Crystal	Space group	Case	Method	Remark	Result
SrZrO$_3$/PbZr$_{0.5}$Ge$_{0.5}$O$_3$ interface, pseudomorphic on La$_{0.5}$Y$_{0.5}$ScO$_3$(001)	-	-	an ML model of a dielectric-dependent hybrid+SOC	this method failed a lab check	valence-band offset (SrZrO$_3$ minus PbZr$_{0.5}$Ge$_{0.5}$O$_3$) -1.2 eV
Sb$_2$Ti$_4$O$_{11}$	C2/m	Sb–Ti exchange defect, charge: 0	ML-r²SCAN	-	total energy change on exchanging the positions of two nearby atoms 1.8 eV
Rh$_2$VAl	I4/mmm	-	ML-r²SCAN	-	B$_0$ 226 GPa
amorphous Nb31Al30La20Ti19 oxide	-	-	ML-r2SCAN+rVV10	a learned potential made the glass	ΔE$_{form}$ -3.3 eV atom⁻¹
WReC$_2$(10$\bar{1}$4) surface	R$\bar{3}$m	-	ML-r²SCAN	-	surface formation energy 2.9 J/m²
Fe$_2$O(SbO$_4$)	C2/c	-	ML-r2SCAN+U	without LO-TO splitting	ω$_{max}$(Γ) 734 1/cm
Ba$_4$Y$_3$Bi$_9$	Pmmn	-	ML-PBEsol+SOC	-	resistivity ρ at 300 K 77 μΩ-cm
NaCaGa3P4	P-4	-	ML-r2SCAN+rVV10	-	formation energy -0.6 eV atom⁻¹
amorphous Si$_{0.57}$Al$_{0.32}$Y$_{0.11}$O$_{1.785}$	-	-	ML-r²SCAN	a learned potential made the glass	estimated band gap including tail states 4.6 eV
C$_{16}$H$_{14}$INS	P$\bar{1}$	Si interstitial defect	an ML model of the study of a defect (r2SCAN, against HSE06's band edges)	further charges may be stable	defect formation enthalpy at mid-gap E$_F$ under the growth conditions most favourable to the defect 4.3 eV
amorphous Ga$_{0.78}$Ta$_{0.19}$Al$_{0.03}$O$_{1.69}$	-	-	ML-HSE06	a learned potential made the glass	estimated band gap including tail states 4.5 eV
Al0.5625Ga0.4375As0.9375P0.0625/Al0.8125Ga0.1875As0.125Sb0.875 on GaAs(110)	-	-	ML-HSE06+SOC	this method failed a lab check	valence-band offset (Al$_{0.5625}$Ga$_{0.4375}$As$_{0.9375}$P$_{0.0625}$ minus Al$_{0.8125}$Ga$_{0.1875}$As$_{0.125}$Sb$_{0.875}$) -1.1 eV
GaSe(0001) (P$\bar{6}$m2)/Ag$_2$BaSnS$_4$(001) (I222) interface	-	-	ML-r2SCAN+rVV10 with HSE06 band edges	-	valence-band offset (GaSe minus Ag$_2$BaSnS$_4$) -0.3 eV
crystalline Ti$_3$ZrN$_4$ on top of amorphous Al$_2$O$_3$	-	-	ML-r²SCAN	a learned potential made the glass; this method failed a lab check	metal gate effective work function 3.3 eV
Y$_7$Ir$_5$	C2/m	-	ML-r²SCAN	-	modulus of rigidity (G) 32 GPa
ZnZr$_4$Fe$_5$	P4/mmm	-	ML-r²SCAN	-	plasma frequency ω$_p$ 3.2 eV
Cs$_7$SiAs$_7$SeS$_{14}$(001) surface	P1	-	ML-r2SCAN+rVV10	-	surface formation energy 0.2 J/m²
LuZnF$_5$	C2/c	-	ML-PBE0	-	static relative permittivity 8
Hf$_5$Sn$_2$N$_3$(01$\bar{1}$8) surface	R$\bar{3}$m	-	ML-RPBE	-	H adsorption energy (RPBE) -0.6 eV
Si$_{0.71875}$Ge$_{0.28125}$/Si interface, pseudomorphic on Si$_{0.8125}$Ge$_{0.1875}$(001)	-	-	ML-HSE06+SOC	this method failed a lab check	valence-band offset (Si$_{0.71875}$Ge$_{0.28125}$ minus Si) 0.2 eV
largely disordered Ni$_3$Sr on top of amorphous HfSiO$_4$, interfacial oxygen 7 nm⁻²	-	-	ML-r²SCAN	a learned potential made the glass; this method failed a lab check	metal gate effective work function 4.0 eV
AgLaTe$_2$	P$\bar{3}$	-	ML-HSE06+SOC	-	electron effective mass 0.8 m0
CoPdP	Pnma	-	ML-r²SCAN	-	formation energy -0.5 eV atom⁻¹
MgZn$_3$S$_4$	P$\bar{4}$3m	Ni substituting for Mg	ML-HSE06	further charges may be stable	acceptor level (0/-) above E$_v$ 2.5 eV
TcZr on top of amorphous ZrO$_2$, interfacial oxygen 4.5 nm⁻²	-	-	ML-r²SCAN	a learned potential made the glass; this method failed a lab check	metal gate effective work function 3.8 eV
SiC(110) (F$\bar{4}$3m)/GaAs(100) (F$\bar{4}$3m) interface, fit 2	-	-	ML-r2SCAN+rVV10 with HSE06 band edges	-	valence-band offset (SiC minus GaAs) -1.1 eV
RuCu	R-3m	-	ML-r²SCAN	-	resistivity ρ at 300 K 10 μΩ-cm
Ni5As3O12	R3c	neutral O vacancy, O-rich	ML-r²SCAN	-	formation energy 2.1 eV
Ti$_7$MnAlInGa$_5$O$_{26}$	P$\bar{1}$	-	ML-HSE06	-	formation energy -2.6 eV atom⁻¹
Cr$_3$Ni$_{12}$Cu	P4/mmm	-	ML-r²SCAN	-	modulus of rigidity (G) 100 GPa
amorphous Al$_{0.56}$Sn$_{0.27}$Zn$_{0.17}$O$_{1.55}$	-	-	ML-r2SCAN+rVV10	a learned potential made the glass	Young's modulus of elasticity 141 GPa
AgInGeSe$_4$(100) surface	I$\bar{4}$	-	ML-r²SCAN	-	surface formation energy 0.4 J/m²